Q: What does an ML model of a dielectric-dependent hybrid+SOC give for a β-Al$_{0.75}$In$_{0.5}$Ga$_{0.75}$O$_3$/β-In$_{0.25}$Ga$_{1.75}$O$_3$ heterostructure on β-Al$_{0.25}$Ga$_{1.75}$O$_3$(−201) (remark: this method failed a lab check)?
A: The ΔE$_c$ (β-In$_{0.25}$Ga$_{1.75}$O$_3$ relative to β-Al$_{0.75}$In$_{0.5}$Ga$_{0.75}$O$_3$) is -0.22 eV.

Task: estimate the ML-DFT-r2SCAN result for tetragonal CuGa$_3$Y$_8$Se$_{16}$ (copper gallium yttrium selenide) [P-4m2, no. 115].
Answer: E$_f$ -1.70 eV/atom